Surrogate-model predictions.

## amorphous TaZrHfOx (Ta:Zr:Hf = 75:19:6)
ML-r²SCAN+rVV10 results
remark: a learned potential made the glass
mean cationic coordination number ⟨CN⟩: 5.87

## amorphous Si36Y30B20Ba14 oxide
ML-r²SCAN+rVV10 results
remark: a learned potential made the glass
mean cationic coordination number ⟨CN⟩: 5.17

## amorphous InSiGeOx (In:Si:Ge = 41:30:29)
ML-r²SCAN+rVV10 results
remark: a learned potential made the glass
mean cationic coordination number ⟨CN⟩: 4.75

## amorphous InLaWOx (In:La:W = 65:21:14)
ML-r²SCAN+rVV10 results
remark: a learned potential made the glass
mean cationic coordination number ⟨CN⟩: 5.85